Approximate values: calculated results with some random noise added.

The table lists the approximate r2SCAN meta-GGA top of the highest hop in which the guest moves for diffusion of the Mn$_\text{Ta}$-V$_\text{Ta}$ complex in cubic tantalum metal (Ta) (Im$\bar{3}$m, bcc) as about 1.58 eV.
In approximate HSE06 with spin–orbit coupling, the shift of the electron barrier associated with Se for Si in plane 3 (site 2, with 3 Ge and 1 Si as neighbours) at a contact of amorphous Ti0.50(Si,Ge)0.50 on Si0.5Ge0.5, wide sample 3 is -0.53 eV.
Within approximate r2SCAN meta-GGA, the metastable transition level above valence band (+1/0) for a substitutional Hf impurity at the La site paired with interstitial O in A-lanthanum(III) oxide comes to 1.6 eV.
For a system consisting of a substitutional C impurity at the O site paired with a substitutional F impurity at the O site in α-aluminium oxide, the approximate HSE06 hybrid DFT binding energy (positive if they attract) (between neutral defects) is about 5.66 eV.
The approximate HSE06 with spin–orbit coupling shift of the electron barrier for the Sn dopant occupying void site 1, surrounded by 4 Ti and 5 Si atoms, in the film of amorphous-Ti$_{0.50}$Si$_{0.50}$-on-Si contact sample 23 is about -0.33 eV.
The conduction offset (film less substrate) for 4H SiC(10$\bar{1}$0) on CaSO$_4$(001) (Cmcm), according to approximate r2SCAN+rVV10 with HSE06 band edges, is about -1.85 eV.
Approximate HSE06 hybrid DFT migration barrier (along [0 0 1]) for interstitial Ca diffusion in hexagonal trisilicon tetranitride (Si$_3$N$_4$) (P6$_3$/m, β-phase, charge state +2): about 0.10 eV.
